Values estimated by a neural network for possibly hypothetical materials:

| compound | symmetry | case | functional | migration energy [eV] |
|---|---|---|---|---|
| Pr2Ni2Pb | Cmmm, No. 65 | Ni interstitial migration, path: the easiest | ML-r2SCAN on a learned potential's paths | 0.52 |
| La5ScZn4 | P4/mmm, No. 123 | La interstitial migration, path: the easiest | ML-r2SCAN on a learned potential's paths | 0.24 |
| BaTi4O9 (barium tetratitanate) | Pmmn, No. 59 | migration of the Ba vacancy, ion charge: 2, path: the easiest | ML-HSE06 on a learned potential's paths | 1.38 |
| YVO4 (yttrium orthovanadate) | I4_1/a, No. 88 | migration of the Y vacancy, ion charge: 3, path: the easiest | ML-r2SCAN on a learned potential's paths | 2.88 |
| bcc molybdenum | - | migration of the Mo vacancy, path: the easiest | ML-r2SCAN on a learned potential's paths | 1.42 |
| CaB2O4 (calcium metaborate) | Pnma, No. 62 | migration of the O vacancy, ion charge: -2, path: the easiest | ML-r2SCAN on a learned potential's paths | 0.71 |
| Sr4Bi2Zr | I4/mmm, No. 139 | Sr interstitial migration, ion charge: 2, path: the easiest | ML-r2SCAN+rVV10 on a learned potential's paths | 0.41 |
| LuVW3O9 | C2/m, No. 12 | migration of the Lu vacancy, ion charge: 3, path: the easiest | ML-r2SCAN on a learned potential's paths | 2.45 |
| Tm2O2Te | I4/mmm | Tm migration by the vacancy mechanism, charge: 3, path: the easiest | ML-HSE06 on a learned potential's paths | 2.47 |
| VMnCAs | P-3m1 | Mn migration by the interstitial mechanism, path: the easiest | ML-r2SCAN on a learned potential's paths | 0.92 |
| AgVSe2 | I-42d, No. 122 | Ag interstitial migration, path: the easiest | ML-r2SCAN on a learned potential's paths | 0.01 |
| LaCO | C2/m, No. 12 | migration of the O vacancy, ion charge: -2, path: the easiest | ML-HSE06 on a learned potential's paths | 0.53 |